These calculated values have been blurred a little, so none is exact

Q: What does approximate HSE06 give for a Sn atom occupying a C site next to substitutional Sn on the C sublattice in C (space group Fd-3m) (remark: Sn_C–Sn_C(+2) may not be converged; Sn_C–Sn_C(+1) may not be converged)?
A: The CBM-referenced depth of ε(+2/+1) is 3.85 eV.

Task: estimate the approximate HSE06 result for the nearest-neighbour configuration of an empty B lattice site and O substituting for N in h-BN.
Answer: 0/-1 transition level relative to the CBM (downward) 3.12 eV